Values estimated by a neural network for real and hypothetical materials (not first-principles results):

Zr4Zn8Ni6Pd3Au9 [P2/c] was studied in ML-r2SCAN, where its N(E_F) equals 0.41 per eV per atom.
Y3Mg4Zn3Cr2Sn4 [P-6m2] was studied in ML-r2SCAN, where its N(E_F) equals 0.24 per eV per atom.
Within ML-r2SCAN, the cobalt chromium selenide Co2CrSe6 [R3, #146] is found to have a N(E_F) of 0.46 per eV per atom.
Within ML-r2SCAN, LaPdAu2 intermetallic [Cmcm, #63] is found to have a N(E_F) of 0.35 per eV per atom.
Within ML-r2SCAN, TiFeIn intermetallic [Pnma, #62] is found to have a N(E_F) of 0.56 per eV per atom.
Ta16Ti2MnAgOs2 [P-3] was studied in ML-r2SCAN, where its N(E_F) equals 0.8 per eV per atom.
Within ML-r2SCAN, PdTa4Cs intermetallic [C2/m, #12] is found to have a N(E_F) of 0.7 per eV per atom.
Within ML-r2SCAN+rVV10, the manganese nickel telluride MnNiTe2 [R-3, #148] is found to have a N(E_F) of 0.42 per eV per atom.
Y3Mg3Co2CuNi2 [P-31m, #162] was studied in ML-r2SCAN, where its N(E_F) equals 0.56 per eV per atom.
Within ML-r2SCAN, Ca3PtSn3Pb2 intermetallic [P-62m, #189] is found to have a N(E_F) of 0.40 per eV per atom.
Within ML-r2SCAN+rVV10, Fr12Rb3LiSc2Cl19 [P-3m1, #164] is found to have a N(E_F) of 0.15 per eV per atom.
Within ML-r2SCAN, La2Y2Mo3W9 intermetallic [P4mm, #99] is found to have a N(E_F) of 0.64 per eV per atom.